ML-DFT (r2SCAN) gives Al2BaC2 (P-3m1) (temperature: 300) a κ_L (avg., isotopically pure, 300 K, r2SCAN-BTE) of 13 W/m·K.